Machine-learning estimates, not calculations

Crystal; Symmetry; Case; Functional; Remark; Result
diamond cubic Si; Fd-3m; vacancy of Si next to interstitial vanadium (V, which isn't a vacancy); estimated DFT-HSE06; shallow levels aren't counted; (0/-) charge transition level below the CBM 0.38 eV
rhombohedral LaAlO3; -; nearest-neighbor pair of a Cl_i interstitial and Re at a La site; ML-HSE06; -; equilibrium binding energy at the valence band's top -1.39 eV
Hf0.5Zr0.5O2 in hafnia's polar orthorhombic form, with Hf and Zr in alternate (001) planes; -; Be_Zr-K_Hf complex; surrogate HSE06; -; binding energy of the neutral pair 2.48 eV
alpha-quartz SiO2; P3221; I on O's site next to interstitial Fe; surrogate HSE06; -; binding energy (positive if they attract) (between neutral defects) 0.73 eV
wurtzite AlN; -; I-on-N substitution and the N interstitial side by side; ML-HSE06; -; pair binding energy at total charge +1 1.53 eV
4H-SiC; -; nearest-neighbour pair of a single B atom replacing Si and Zn on the Si sublattice; ML-HSE06; shallow levels aren't counted; transition level above valence band (-2/-3) 1.78 eV
monoclinic ZrO2; P21/c; nearest-neighbor pair of a Mn_Zr substitution and Al in place of one Zr atom; ML-estimated HSE06; -; complex binding energy, Al_Zr(0) + Mn_Zr(+1) → Al_Zr–Mn_Zr(+1) 0.59 eV
α-Al2O3; R-3c; Ca_Al-Zn_Al pair; ML-estimated HSE06; -; equilibrium binding energy at mid-gap -0.44 eV
baddeleyite-type HfO2; -; C at an O site paired with W substituting for Hf; ML-estimated HSE06; -; energy lowering upon pairing, C_O(+6) + W_Hf(+2) → C_O–W_Hf(+8) -2.31 eV
c-In2O3; -; oxygen vacancy paired with interstitial nickel; surrogate HSE06; shallow levels aren't counted; +2/+1 level relative to the VBM 2.47 eV
hafnon (HfSiO4); -; N_O-Co_i pair; estimated HSE06; shallow levels aren't counted; location of ε(-1/-2) above the valence band edge 6.44 eV
zinc-blende GaAs; F-43m; nearest-neighbor pair of interstitial Li and F replacing an As atom; ML-predicted HSE06; -; binding energy for E_F pinned at the conduction band's bottom 1.35 eV
wurtzite GaN; -; Fe_Ga-Cu_i pair; ML-HSE06; shallow levels aren't counted; thermodynamic +1/0 level above the valence band 1.88 eV
c-BN; -; F_N-V_N complex; ML-HSE06; -; binding energy for all-neutral constituents 1.82 eV
cassiterite (SnO2); -; Sb at a site normally held by Sn immediately neighbouring the C_O substitutional defect; ML-estimated HSE06; -; binding energy for C_O(+6) + Sb_Sn(+1) → C_O–Sb_Sn(+7) -2.09 eV
2H-WS2; P63/mmc; C atom occupying a S site paired with a Hf_W substitution; ML-predicted HSE06; shallow levels aren't counted; -1/-2 charge-state transition energy above the VBM 0.85 eV